Surrogate-model predictions for real and hypothetical materials

Calculations on rhombohedral Na₄CaPr(PO₄)₃ (R3c) with ML-HSE (remark: 4f levels left out) yield an estimated bandgap of 6.39 eV.
With ML-r²SCAN, we obtain for monoclinic Hf₂NiSb (P2₁/m) a ρ(300 K) of 48 uOhm cm.
With ML-r²SCAN, we obtain for amorphous As63Sc33Ti4 oxide (remark: a learned potential made the glass) an estimated electronic band gap taking tail states into account of 3.49 eV.
Calculations on orthorhombic USi₇V₈O₃₂ (Fmm2) with ML-r2SCAN+U yield an estimated bandgap of 0.58 eV.
With ML-GGA-PBEsol, we obtain for hexagonal Ti₅PbC₄ (P6₃/mmc) a ρ(300 K) of 16.8 uOhm cm.
With ML-HSE, we obtain for monoclinic TlGeSe₃ (P2₁/c) an estimated bandgap of 1.95 eV.
With ML-r²SCAN, we obtain for crystalline Ru3Hf on amorphous HfSiO4 (remark: a learned potential made the glass; this method failed a lab check) an effective workfunction Φ_eff of 4.44 eV.
Calculations on Pm-3m PrHg(100) on P-3m1 ZrSe2(0001) with ML-r2SCAN+rVV10 (remark: this method failed a lab check) yield an ideal work of separation of 2.00 J/m².
With ML-HSE, we obtain for hexagonal Si₃₅C₃₇ (P-6m2) an estimated bandgap of 2.19 eV.
With ML-r²SCAN, we obtain for the (100) surface of AgCoS2 (I-42d) an IP of 5.87 eV.
With ML-r2SCAN+rVV10 with HSE06 band edges, we obtain for monolayer SnS on ZrC(100) (remark: this method failed a lab check) a barrier height ΦBn of 1.19 eV.
Calculations on tetragonal CsTi₆Se₂ (I4/mmm) with ML-r2SCAN+rVV10 yield a formation energy of -0.63 eV atom⁻¹.
With ML-r2SCAN+rVV10, we obtain for ScGaTe2Se (Cm) a formation energy of -1.05 eV atom⁻¹.
With ML-r²SCAN, we obtain for the (201) facet of monoclinic TaScC (P2₁/m) a specific surface energy of 1.92 J/m².
With ML-HSE, we obtain for ReW15C8 (P3m1) an estimated bandgap of 0.00 eV.
Calculations on the orthorhombic BeSiN₂ (010)/cubic CdTe (110) interface with ML-r2SCAN+rVV10 (remark: this method failed a lab check) yield an ideal work of separation of 0.54 J/m².
Calculations on the (001) facet of orthorhombic PuNi₂Ga (Pmma) with ML-r2SCAN+rVV10 yield a WF of 3.61 eV.
With ML-r²SCAN, we obtain for Ba5H5Se3S2Cl5 (Amm2) a conduction-band effective mass of 0.76 m0.
Calculations on Na (110)/LaOCl (001) with ML-r2SCAN+rVV10 with HSE06 band edges yield a barrier height ΦBn of 0.50 eV.
Calculations on interstitial Al in AlSb (F-43m) with ML-r2SCAN+rVV10 with HSE06 band edges (remark: further charges may be stable) yield a (+/0) thermodynamic transition level above the valence band edge of 1.68 eV.
Calculations on the (001) surface of Ti11Sb8 (Pnma) with ML-RPBE yield a hydrogen adsorption energy calculated with the RPBE functional of -0.94 eV.
With ML-r2SCAN+rVV10, we obtain for Cr (110)/LiAlO₂ (100) (remark: this method failed a lab check) an ideal work of separation of 0.86 J/m².
Calculations on a film of tetragonal FeF₂ (110) on zircon-type YVO₄ (100) with ML-r2SCAN+rVV10 with HSE06 band edges yield a valence band step from YVO₄ to FeF₂ of 2.41 eV.
With ML-r²SCAN, we obtain for the (021) facet of orthorhombic Ca₂Cu₃Sn₅ (Ibam) a WF of 4.02 eV.
Calculations on orthorhombic IrPS (Pca2₁) (at 300 K) with ML-r²SCAN yield a monoisotopic lattice thermal conductivity of 48 W/m-K.
Calculations on amorphous 77.8SiO₂–11.1La₂O₃–11.1TiO₂ (mol%) with ML-r²SCAN (remark: a learned potential made the glass) yield a formation energy of -3.10 eV atom⁻¹.
With ML-r²SCAN, we obtain for monoclinic Mo₂TaC₃ (C2/m) a G of 213 GPa.
Calculations on monoclinic MgTi₂VN₄ (P2/c) with ML-r²SCAN yield a free-carrier plasma frequency of 2.39 eV.
Calculations on vacancy-mediated fluorine self-diffusion in cubic PtC₁₆F₂₁ (P-43m) (ion charge: -1, path: the easiest) with ML-HSE06 on a learned potential's paths yield an activation barrier for hopping of 0.81 eV.
Calculations on trigonal MnOs₈B (P-31m) with ML-r²SCAN yield an estimated bandgap of 0.00 eV.
With ML-r²SCAN, we obtain for a-Al₂O₃ with a MoV overlayer (remark: a learned potential made the glass) an unrelaxed W_sep of 2.54 J/m².
Calculations on amorphous Sr60Si40 oxynitride with 14% N with an ML model of a learned potential yield a mass density (ρ) of 3.88 g cm⁻³.